AuSn(10-10)/Si(100) by ML-r2SCAN+rVV10 with HSE06 band edges (remark: this method failed a lab check) -> n-type barrier height 0.66 eV
AuSn(10-11) grown on La2SiO5(010) by ML-r2SCAN+rVV10 (remark: this method failed a lab check) -> interface separation energy 0.75 J m-2